Surrogate-model predictions

Crystal & Symmetry & Case & Theory & Remark & Result \\
\hline
4H-SiC & - & Te_C-Co_i complex & surrogate HSE06 & - & binding energy (positive if they attract) (Te_C(+2) + Co_i(+1) → Te_C–Co_i(+3)) -0.91 eV \\
HfO2 & Pca21 & Lu replacing a Hf atom beside F replacing an O atom & ML-predicted HSE06 & - & charge-neutral pair binding energy 5.49 eV \\
α-Al2O3 & - & Cu_Al-Si_O complex & ML-HSE06 & shallow levels aren't counted & transition level below conduction band (-2/-3) 2.55 eV \\
bulk 2H-WS2 & - & one H atom in an interstitial position adjacent to Mg on the W sublattice & estimated HSE06 & - & energy gain upon Mg_W(-3) + H_i(+1) → Mg_W–H_i(-2) 2.09 eV \\
monoclinic ZrO2 & P21/c & Li at a Zr site paired with S in place of one O atom & ML-HSE06 & shallow levels aren't counted & transition level above valence band (-1/-3) 2.85 eV \\
2H-WSe2 & P63/mmc & Mn_W substitution paired with Sc on the W site & ML-predicted HSE06 & shallow levels aren't counted & -1/-2 level relative to the VBM 1.21 eV \\
ZnO & - & vacancy-assisted Ti on Zn sites (with V_Zn) in charge state -2, wurtzite & ML-HSE06 & - & migration enthalpy 1.49 eV \\
zinc-blende AlAs & - & Cu_i defect immediately neighbouring a vacancy left by a missing As atom & estimated HSE06 & - & binding energy with pair and constituents neutral 2.33 eV \\
bixbyite Y2O3 & - & complex of the Mn interstitial and one W atom in place of a host Y atom at nearest-neighbour separation & ML-predicted HSE06 & shallow levels aren't counted & transition level for +2/+1 relative to the VBM 3.39 eV \\
ZnTe & - & Ge atom at an interstitial site, q = -2, zinc-blende & ML-estimated r2SCAN & - & kinetic barrier to long-range diffusion 0.94 eV \\
β-Ga2O3 & - & Ca_Ga-Na_i pair & ML-estimated HSE06 & shallow levels aren't counted & energy of the +1/0 transition above the valence band top 0.5 eV \\
InP & F-43m & diffusing Pt interstitials with charge +1, zinc-blende & ML-r2SCAN & - & diffusion barrier 0.6 eV \\
diamond cubic Si & Fd-3m & Na_i defect as a nearest neighbour of a single Cr interstitial & ML-estimated HSE06 & - & binding energy when E_F lies at the valence band's top -0.18 eV \\
Ge-I & - & Pd on Ge's site next to Si on Ge's site & surrogate HSE06 & shallow levels aren't counted & transition level above valence band (0/-1) 0.44 eV \\
rutile TiO2 & - & complex of Cl on the O site and interstitial Ti & ML-predicted HSE06 & - & energy gain upon Cl_O(+1) + Ti_i(+4) → Cl_O–Ti_i(+5) -0.03 eV \\
ZrSiO4 & I41/amd & migration of interstitial As, zircon-type, charge +3 & ML-estimated HSE06 & - & migration barrier 1.32 eV \\
In0.5Ga0.5As, with In and Ga in alternate (001) planes (the real alloy is mostly random) & - & Be interstitial next to the Ti_In substitutional defect & surrogate HSE06 & - & binding energy with the Fermi level at the conduction band's bottom -0.13 eV \\
beta-Si3N4 & P63/m & 1NN complex of Si substituting for N with the Sr-on-Si substitution & surrogate HSE06 & shallow levels aren't counted & position of the 0/-1 level above the VBM 2.89 eV \\
bixbyite Sc2O3 & - & Sn on the Sc site paired with a C atom at an interstitial site & ML-predicted HSE06 & - & binding energy (positive if they attract) (between neutral defects) 1.65 eV \\
Hf0.5Zr0.5O2 in hafnia's polar orthorhombic form, with Hf and Zr in alternate (001) planes & - & Sb-on-Hf substitution in the first coordination shell of a single Na interstitial & ML-HSE06 & - & binding energy (positive if they attract) (Sb_Hf(-1) + Na_i(+1) → Sb_Hf–Na_i(0)) 0.39 eV \\
rutile GeO2 & P42/mnm & Al on Ge's site next to Ti on Ge's site & estimated HSE06 & - & binding energy in the neutral charge state 0.07 eV \\
bixbyite In2O3 & Ia-3 & Cl_O-Be_i pair & surrogate HSE06 & - & binding energy (positive if they attract) (Cl_O(+1) + Be_i(+2) + 2 e⁻ → Cl_O–Be_i(+1)) -0.58 eV \\
crystalline InGaZnO4, with Ga and Zn ordered in rows & - & Mg_In-Sc_Zn complex & ML-predicted HSE06 & - & complex binding energy, Mg_In(-1) + Sc_Zn(+1) → Mg_In–Sc_Zn(0) 0.38 eV \\
sinoite (Si2N2O) & - & single Fe atom replacing Si as a nearest neighbour of In occupying one Si site & ML-predicted HSE06 & shallow levels aren't counted & -2/-3 charge-state transition energy above the VBM 5.35 eV \\